formula, space group, system, method, work function [eV]
Hf12Na3Nb8, "C2/m, #12", (001) surface, ML-DFT-r2SCAN, 2.75
As2MnZr, "P2_1/m, #11", (102) surface, ML-DFT-r2SCAN, 4.35
CaLaTi2, Fm-3m, (331) surface, ML-DFT-r2SCAN, 2.88
Ca7Pt3Zn8, "Pm, #6", (100) surface, ML-DFT-r2SCAN, 2.92
VNi, P4/mmm, (101) surface, ML-DFT-r2SCAN, 4.77
ZrTa2Al, P4mm, (101) surface, ML-DFT-r2SCAN, 3.95
AlTa3, "Pm-3n, #223", (110) surface, ML-DFT-r2SCAN, 4.22
C5NSc12, "C2/m, #12", (001) surface, ML-DFT-PBEsol, 3.98